Surrogate-model predictions

Q: What does ML-DFT (r2SCAN) give for interstitial Co diffusion in BN (space group No. 194) (hexagonal, q = +1)?
A: The migration barrier is 0.15 eV.

Q: What does ML-hybrid DFT (HSE06) give for interstitial Sc diffusion in SiC (space group No. 216) (3C, q = +3)?
A: The migration barrier is 2.97 eV.

Q: What does surrogate DFT (r2SCAN) give for La migration by the vacancy mechanism in Cu (space group Fm-3m) (fcc, on Cu's site, paired with a vacancy of Cu)?
A: The migration barrier is 1.22 eV.

Task: estimate the estimated hybrid DFT (HSE06) result for Ta migration by the interstitial mechanism in CdTe (space group F-43m) (zinc-blende, charge +2).
Answer: migration barrier 1.23 eV

Q: What does surrogate DFT (r2SCAN) give for interstitial vanadium diffusion in BAs (space group No. 216) (zinc-blende, q = +1)?
A: The migration barrier is 2.48 eV.

Q: What does surrogate DFT (r2SCAN) give for interstitial Sb diffusion in TiO2 (space group No. 141) (anatase, q = -1)?
A: The migration barrier is 0.99 eV.

Q: What does ML-predicted DFT (r2SCAN) give for V_{Ti}-mediated Cd_{Ti} diffusion in Ti (space group No. 194) (hcp)?
A: The migration barrier is 0.79 eV.

Q: What does ML-estimated DFT (r2SCAN) give for V_{N}-mediated Cr_{N} diffusion in TaN (space group No. 187) (WC-type)?
A: The migration barrier is 4.82 eV.

Q: What does ML-hybrid DFT (HSE06) give for interstitial C diffusion in ZnSe (space group No. 216) (zinc-blende, q = -1)?
A: The migration barrier is 1.01 eV.

Q: What does surrogate DFT (r2SCAN) give for V_{Ge}-mediated Ga_{Ge} diffusion in Ge (space group No. 227) (diamond-cubic, q = -1)?
A: The migration barrier is 0.86 eV.

Task: estimate the surrogate DFT (r2SCAN) result for V_{O}-mediated Cl_{O} diffusion in Y3Al5O12 (space group No. 230) (garnet, q = +3).
Answer: migration barrier 1.92 eV

Task: estimate the ML-DFT (r2SCAN) result for interstitial Ge diffusion in CaF2 (space group No. 225) (fluorite-type, q = +4).
Answer: migration barrier 2.42 eV

Q: What does ML-estimated DFT (r2SCAN) give for V_{N}-mediated B_{N} diffusion in ZrN (space group No. 225) (rock-salt)?
A: The migration barrier is 4.2 eV.

Q: What does ML-predicted DFT (r2SCAN) give for interstitial Ta diffusion in ordered Hf0.5Zr0.5O2 (space group No. 7) (ordered ferroelectric, q = +5)?
A: The migration barrier is 2.47 eV.

Q: What does ML-estimated DFT (r2SCAN) give for interstitial Fe diffusion in InGaZnO4 (space group No. 10) (ordered crystalline, q = +1)?
A: The migration barrier is 0.39 eV.

Task: estimate the ML-estimated hybrid DFT (HSE06) result for interstitial Co diffusion in ordered Si0.5Ge0.5 (space group No. 216) (ordered zinc-blende, q = +1).
Answer: migration barrier 0.67 eV

Task: estimate the estimated DFT (r2SCAN) result for interstitial Be diffusion in YOF (space group No. 166) (rhombohedral, q = +2).
Answer: migration barrier 1.09 eV

Q: What does ML-estimated DFT (r2SCAN) give for V_{Ni}-mediated Li_{Ni} diffusion in NiSi (space group No. 62) (orthorhombic)?
A: The migration barrier is 2.06 eV.

Task: estimate the surrogate hybrid DFT (HSE06) result for interstitial Br diffusion in WSe2 (space group No. 194) (bulk 2H, q = +1).
Answer: migration barrier 1.28 eV

Q: What does estimated hybrid DFT (HSE06) give for interstitial As diffusion in SiO2 (space group No. 154) (α-quartz, q = 0)?
A: The migration barrier is 0.72 eV.

Q: What does ML-estimated DFT (r2SCAN) give for interstitial Ta diffusion in LaAlO3 (space group No. 167) (rhombohedral, q = +5)?
A: The migration barrier is 3.5 eV.

Task: estimate the surrogate hybrid DFT (HSE06) result for Pt migration by the interstitial mechanism in InGaAs2 (space group P-4m2) (ordered zinc-blende, charge +1).
Answer: migration barrier 0.46 eV

Task: estimate the ML-predicted hybrid DFT (HSE06) result for interstitial Cr diffusion in ZrO2 (space group No. 14) (monoclinic, q = +2).
Answer: migration barrier 2.67 eV

Q: What does estimated DFT (r2SCAN) give for V_{In}-mediated Ni_{In} diffusion in InP (space group No. 216) (zinc-blende, q = -2)?
A: The migration barrier is 1.91 eV.

Q: What does ML-DFT (r2SCAN) give for V_{Au}-mediated Co_{Au} diffusion in Au (space group No. 225) (fcc)?
A: The migration barrier is 0.56 eV.

Q: What does surrogate hybrid DFT (HSE06) give for interstitial P diffusion in SrTiO3 (space group No. 140) (tetragonal, q = +1)?
A: The migration barrier is 1.17 eV.

Q: What does surrogate DFT (r2SCAN) give for interstitial Sb diffusion in GaP (space group No. 216) (zinc-blende, q = +1)?
A: The migration barrier is 0.95 eV.

Q: What does ML-predicted hybrid DFT (HSE06) give for Ta migration by the interstitial mechanism in GaAs (space group F-43m) (zinc-blende, charge +4)?
A: The migration barrier is 1.92 eV.

Task: estimate the ML-estimated DFT (r2SCAN) result for interstitial Ag diffusion in Cu2O (space group No. 224) (cuprite, q = +1).
Answer: migration barrier 0.27 eV

Q: What does surrogate DFT (r2SCAN) give for V_{Pt}-mediated Ta_{Pt} diffusion in Pt (space group No. 225) (fcc)?
A: The migration barrier is 1.4 eV.

Task: estimate the ML-predicted DFT (r2SCAN) result for Ru migration by the interstitial mechanism in HfSiO4 (space group I41/amd) (zircon-type, charge 0).
Answer: migration barrier 0.97 eV

Q: What does ML-estimated hybrid DFT (HSE06) give for Ba migration by the interstitial mechanism in In2O3 (space group Ia-3) (bixbyite, charge +2)?
A: The migration barrier is 1.7 eV.